| compound | symmetry | method | result |
|---|---|---|---|
| Ba4PtF | Cmcm | ML-r2SCAN | plasma frequency 1.84 eV |
| SrCa2In6Ga2Ni2 | Pn-3m | ML-r2SCAN | plasma frequency 3.22 eV |
| SrBiMn₂ | No. 123 | ML-r2SCAN+rVV10 | plasma frequency 2.25 eV |
| SrTi₅In₂Pd₂ | No. 1 | ML-r2SCAN | plasma frequency 1.62 eV |
| FeNi₃Pd | No. 2 | ML-r2SCAN | plasma frequency 5.41 eV |
| Sc₃S₄ | No. 12 | ML-r2SCAN | plasma energy in r2SCAN 3.14 eV |
| Mn₂Co₈Sb₃Mo₆ | No. 58 | ML-r2SCAN | plasma frequency 2.00 eV |
| Th₂CoB₁₀ | No. 55 | ML-r2SCAN | plasma frequency 3.65 eV |
| Ba₂P₃ | No. 52 | ML-r2SCAN | plasma frequency 1.95 eV |
| Sc₄InGaC₂ | No. 187 | ML-r2SCAN | plasma frequency 4.17 eV |
| CoNiNb4 | R-3m | ML-r2SCAN | plasma frequency 3.03 eV |
| Bi₅Au₄Ir | No. 123 | ML-r2SCAN | plasma frequency 5.94 eV |
| La₂HgC₂ | No. 15 | ML-r2SCAN | plasma frequency 2.32 eV |
| Tb₅Ni₂In₄ | No. 67 | ML-r2SCAN | plasma frequency 3.00 eV |
| ReRuRhZn | No. 216 | ML-r2SCAN | plasma frequency 2.06 eV |
| MgZr₂GaAu₁₂ | No. 162 | ML-r2SCAN | plasma frequency 4.19 eV |